ML-r2SCAN+rVV10 predicts that the palladium dibromide (100) surface (#14) has a tensile surface stress averaged over directions of 0.04 N/m.

ML-r2SCAN + spin-orbit coupling predicts that LiVMoO6 (#8) has a conduction spin splitting coefficient α of 0.0992 eV Å.

ML-r2SCAN+rVV10 predicts that ordered Mg0.25Cd0.75O (#215) (at T = 300 K) has a frequency below which heat is carried (50%) of 49.2 cm-1.

ML-r²SCAN predicts that LaAlZn12SiNi4 (#12) has an interband ε2 (3 eV) of 16.1.